Learned estimates of DFT results for known or invented materials

According to ML-r2SCAN with HSE06 band edges, the MoP/4H-SiC(0001) interface (remark: this method failed a lab check) has an electron barrier of 0.9 eV.
At the ML-r2SCAN with HSE06 band edges level, the RhSi/α-Ga2O3(0001) interface (remark: this method failed a lab check) shows an electron barrier of 0.8 eV.
At the ML-r2SCAN with HSE06 band edges level, the LaIr2/F-terminated diamond(001) interface (remark: this method failed a lab check) shows an electron barrier of 0.6 eV.
At the ML-r2SCAN with HSE06 band edges level, the NbPt2/AlGaAs2(001) interface (remark: this method failed a lab check) shows an electron barrier of 0.9 eV.
At the ML-r2SCAN with HSE06 band edges level, the HfAl3/AlN(0001) interface (remark: this method failed a lab check) shows an electron barrier of 2.6 eV.
At the ML-r2SCAN with HSE06 band edges level, the Hf3Si2/diamond(001) interface (remark: this method failed a lab check) shows an electron barrier of 3.9 eV.
At the ML-r2SCAN with HSE06 band edges level, the ZrRu2/Si(001) interface, with interfacial Mg (remark: this method failed a lab check) shows an electron barrier of 0.4 eV.
At the ML-r2SCAN with HSE06 band edges level, MgY on AlGaAs2(110) (remark: this method failed a lab check) shows an electron barrier of 0.7 eV.
At the ML-r2SCAN with HSE06 band edges level, the ZrCr2/AlN(000-1) interface (remark: this method failed a lab check) shows an electron barrier of 1.7 eV.
At the ML-r2SCAN with HSE06 band edges level, the PtIn2/Si(111) interface, with interfacial Zn (remark: this method failed a lab check) shows an electron barrier of 0.7 eV.
At the ML-r2SCAN with HSE06 band edges level, the La5Si3/AlN(000-1) interface (remark: this method failed a lab check) shows an electron barrier of 2.8 eV.
According to ML-r2SCAN with HSE06 band edges, AuCu on c-BN(001) (remark: this method failed a lab check) has an electron barrier of 3.4 eV.
According to ML-r2SCAN with HSE06 band edges, the Pd3Pb/Si(001) interface (remark: this method failed a lab check) has an electron barrier of 0.6 eV.
According to ML-r2SCAN with HSE06 band edges, Ti2Pd on Ge(111) (remark: this method failed a lab check) has an electron barrier of 0.5 eV.
At the ML-r2SCAN with HSE06 band edges level, the ErS/AlGaN2(0001) interface (remark: this method failed a lab check; 4f levels left out) shows an electron barrier of 1.4 eV.
At the ML-r2SCAN with HSE06 band edges level, the YH2/AlGaN2(0001) interface (remark: this method failed a lab check) shows an electron barrier of 0.8 eV.
According to ML-r2SCAN with HSE06 band edges, Zr2Ga on N-terminated diamond(111) (remark: this method failed a lab check) has an electron barrier of 1.8 eV.
At the ML-r2SCAN with HSE06 band edges level, PdAs2 on GaN(10-10) (remark: this method failed a lab check) shows an electron barrier of 1.2 eV.
At the ML-r2SCAN with HSE06 band edges level, the GdB6/Si(111) interface (remark: this method failed a lab check; 4f levels left out) shows an electron barrier of 0.5 eV.
At the ML-r2SCAN with HSE06 band edges level, the Ti3Rh5/Ga2AsSb(001) interface (remark: this method failed a lab check) shows an electron barrier of 0.1 eV.
According to ML-r2SCAN with HSE06 band edges, the Sb/AlN(0001) interface (remark: this method failed a lab check) has an electron barrier of 1.9 eV.
According to ML-r2SCAN with HSE06 band edges, La2Ni3 on GaN(0001) (remark: this method failed a lab check) has an electron barrier of 0.6 eV.
At the ML-r2SCAN with HSE06 band edges level, the Eu/O-terminated diamond(111) interface (remark: this method failed a lab check) shows an electron barrier of 3.9 eV.
According to ML-r2SCAN with HSE06 band edges, the ScCu2Ga/AlGaN2(0001) interface (remark: this method failed a lab check) has an electron barrier of 1.7 eV.
According to ML-r2SCAN with HSE06 band edges, the Fe3Sn/c-BN(001) interface (remark: this method failed a lab check) has an electron barrier of 3.3 eV.
At the ML-r2SCAN with HSE06 band edges level, Pd2B on BAs(001) (remark: this method failed a lab check) shows an electron barrier of 1.4 eV.
According to ML-r2SCAN with HSE06 band edges, the Pd5In3/AlN(000-1) interface (remark: this method failed a lab check) has an electron barrier of 3.8 eV.
According to ML-r2SCAN with HSE06 band edges, the VSi2/c-BN(001) interface (remark: this method failed a lab check) has an electron barrier of 3.0 eV.
According to ML-r2SCAN with HSE06 band edges, the PtAl2/6H-SiC(000-1) interface (remark: this method failed a lab check) has an electron barrier of 1.2 eV.
At the ML-r2SCAN with HSE06 band edges level, the Hf3Ge2/ZnO(0001) interface (remark: this method failed a lab check) shows an electron barrier of -0.7 eV.
According to ML-r2SCAN with HSE06 band edges, the YZn/diamond(001) interface (remark: this method failed a lab check) has an electron barrier of 4.5 eV.
According to ML-r2SCAN with HSE06 band edges, the VP/In2AsP(001) interface (remark: this method failed a lab check) has an electron barrier of 0.0 eV.